Machine-learning estimates for materials that may not exist:

Calculations on cubic As1 Ga3 O7 [I2_13] (at a temperature of 300 K) with ML-r2SCAN+U yield an isotope-pure lattice thermal conductivity (LTC) of 4.1 W m-1 K-1.

With ML-r²SCAN, we obtain for monoclinic Ga2 Mg2 O8 P4 Te3 (010) [Cc] (from the bulk band edges) an ionisation energy of 5.45 eV.

With ML-r2SCAN with HSE06 band edges, we obtain for Mg on Li's site in Li5TaO5 [C2/m] (remark: further charges may be stable) a (1+/0) thermodynamic transition level above the valence band edge of 4.72 eV.

With ML-r2SCAN+rVV10, we obtain for Ta(110)/Hf-ended HfB2(0001) (remark: this method failed a lab check) a work of separation (WoS) of 4.86 J/m2.

With ML-r²SCAN, we obtain for monoclinic Ba3 Ga3 Ge2 Nb1 O14 [C2/c] a mean κ_lat at room temperature with no phonon–isotope scattering (r2SCAN phonon BTE) of 2.35 W m-1 K-1.

Calculations on orthorhombic Co3 Si2 (130) [Cmcm] with ML-RPBE yield a RPBE ΔE_ads(*H) of -0.51 eV.

Calculations on AlAs0.1875P0.8125/AlAs0.5625P0.4375 on GaAs(001) with ML-HSE06 + spin-orbit coupling (remark: this method failed a lab check) yield a VBO (AlAs0.1875P0.8125 relative to AlAs0.5625P0.4375) of -0.12 eV.

With ML-r2SCAN+rVV10 with HSE06 band edges, we obtain for a film of Pm-3m RuAl(110) on I-42m Cu2CdSnTe4(101) (remark: this method failed a lab check) a Schottky barrier Φn of 0.18 eV.

With ML-r2SCAN+rVV10 with HSE06 band edges, we obtain for the Sc(0001)/monolayer GaTe junction (remark: this method failed a lab check) a Schottky barrier Φn of 0.90 eV.

With ML-r²SCAN, we obtain for monoclinic Al2 Au1 Cr1 [C2/m] an estimated Eg of 0.00 eV.

Calculations on BP(110) covered by PdSb2 with ML-r²SCAN yield a specific interfacial energy of 1.80 J/m2.

With ML-HSE, we obtain for amorphous SiTeSe (atomic ratio Si:Te:Se = 9:10:81) (remark: a learned potential made the glass) an estimated band gap excluding tail states of 2.05 eV.